# Properties predicted by machine learning

crystal, method, result
Fm-3m MgO(100) on Fm-3m K2PtCl6(110), ML-r²SCAN+rVV10 with HSE06 band edges, VBO (MgO relative to K₂PtCl₆) 1.4 eV
aluminum phosphide (100)/SrMg₂N₂(101̄1) interface, ML-r²SCAN+rVV10 with HSE06 band edges, VBO (AlP relative to SrMg₂N₂) 0.4 eV
"lanthanum nitride (100)/potassium iodide (110) interface, fit 2", ML-r²SCAN+rVV10 with HSE06 band edges, VBO (LaN relative to KI) 2.6 eV
"Fm-3m PbS(100) on P63/mmc WS2(0001), fit 2", ML-r²SCAN+rVV10 with HSE06 band edges, VBO (PbS relative to WS₂) 0.9 eV
MgAl₂Se₄(0001)/thallium indium disulfide (0001) interface, ML-r²SCAN+rVV10 with HSE06 band edges, VBO (MgAl₂Se₄ relative to TlInS₂) -1.2 eV
MgPSe₃(0001)/magnesium sulfide (100) interface, ML-r²SCAN+rVV10 with HSE06 band edges, VBO (MgPSe₃ relative to MgS) -0.8 eV
barium hydride chloride (001)/copper indium diselenide (110) interface, ML-r²SCAN+rVV10 with HSE06 band edges, VBO (BaHCl relative to CuInSe₂) -1.4 eV
potassium chloride (110)/aluminum phosphide (110) interface, ML-r²SCAN+rVV10 with HSE06 band edges, VBO (KCl relative to AlP) -3.2 eV